Estimates from a network trained on simulations for materials that may not exist (not simulated directly).

HgZn₃Te₄ [Pmn2₁], Li_Zn center; ML-HSE06 (remark: further charges may be stable); (0/-1) charge transition level above the VBM 0.0 eV
interface between TiN(001) and ZnWO₄(010); ML-r2SCAN+rVV10 with HSE06 band edges; n-type barrier height 0.2 eV
TiIr deposited on Si(001), with interfacial Te; ML-r2SCAN with HSE06 band edges (remark: this method failed a lab check); n-type barrier height 0.3 eV
Ga3Mg on amorphous SiO2; ML-r²SCAN (remark: a learned potential made the glass); work of separation W_sep without relaxation 0.9 J/m2
Mg₃In₃Ag₅Pt₄Se₁₅ [P1], Sn_In center; ML-r2SCAN+rVV10 with HSE06 band edges (remark: further charges may be stable); (+1/0) charge transition level above the VBM 0.7 eV
junction between PbTiO₃ and KNbO₃, coherently strained to (001)-oriented KSbO₃; an ML model of a dielectric-dependent hybrid + spin-orbit coupling (remark: this method failed a lab check); conduction band offset (KNbO₃ relative to PbTiO₃) -0.5 eV
Al₀.₇₇Ta₀.₂₃O₁.₇₃ glass; ML-r2SCAN with HSE06's shift (remark: a learned potential made the glass; this method failed a lab check); predicted Tauc-plot optical bandgap 5.1 eV
junction between AlAsP (43.75% P) and InAlAs (25% In), coherently strained to (001)-oriented InSb; ML-HSE06 + spin-orbit coupling (remark: this method failed a lab check); conduction band offset (In₀.₂₅Al₀.₇₅As relative to AlAs₀.₅₆₂₅P₀.₄₃₇₅) 0.3 eV
Al₀.₃₇Ba₀.₃₃Si₀.₃OxNy glass (N/(N+O) = 0.16); ML-r2SCAN with HSE06's shift (remark: a learned potential made the glass; this method failed a lab check); predicted Tauc-plot optical bandgap 4.7 eV
CdV2(Cr2O7)2 [P-1]; ML-r2SCAN+U; valence-band hole effective mass 4 m_0
Ba₂Cu₂S₃ [C2/m], Mgᵢ center; an ML model of the study of a defect (r2SCAN+rVV10, against HSE06's band edges) (remark: further charges may be stable); E_form (mid-gap Fermi level, growth conditions favoring the defect) 2.6 eV
C11H17Br2InN4OS [P-1]; ML-r2SCAN+rVV10; valence-band hole effective mass 8 m_0
Hf₀.₆₄Nb₀.₃₆O₂.₁₈ glass; ML-r2SCAN with HSE06's shift (remark: a learned potential made the glass; this method failed a lab check); predicted Tauc-plot optical bandgap 4.3 eV
Mn₅Pu₆Al [Immm]; ML-r²SCAN; ω_p 1.9 eV
Sr₆As₃P [P2₁/c]; ML-r2SCAN+rVV10; bulk modulus K 36 GPa
amorphous Ta₀.₇La₀.₃O₁.₃₄N₀.₅₇/Ge; ML-r2SCAN with hybrid band edges (remark: a learned potential made the glass; this method failed a lab check); conduction-edge offset (barrier for electrons) 1.5 eV